# Predictions of a model fitted to DFT for materials that may not exist (not calculations)

At the ML-r²SCAN+U+rVV10 and HSE06 level, KLaTe₂ (space group I4/mcm) shows an electronic permittivity of 6.07.
At the ML-r²SCAN+U level, a neutral O-site vacancy (v_O) in Rb₉V₃B₈O₂₄ (space group P1) (under oxygen-rich conditions) shows a defect formation energy of 3.67 eV.
At the ML-r²SCAN+rVV10 with HSE06 band edges level, Al3Sc(111) on LiCl(110) (rock salt structure) shows an electron barrier of 3.56 eV.
According to ML-r²SCAN+rVV10 with HSE06 band edges, a H interstitial defect (Hᵢ) in TeSe₂ (space group R3̄m) (in the growth regime where the defect forms most readily) (remark: further charges may be stable) has a formation energy with Fermi level in mid gap of 0.84 eV.
At the ML-hybrid DFT (HSE06) level, PdCr₂O₄ (space group I4₁/amd) shows a static permittivity of 10.9.
According to ML-DFT (r2SCAN), Li₄Fe₃CoAs₄ (space group P4̄2m) has a shear modulus of 37.7 GPa.
According to ML-r²SCAN+rVV10, bilayer TaNi2TeSe (remark: this method failed a lab check) has a work of separation of 0.366 J/m².
At the ML model of a learned potential level, amorphous Si₀.₄₆La₀.₂₇Al₀.₂₂Sr₀.₀₅O₁.₇ shows a density of 3.73 g/cm³.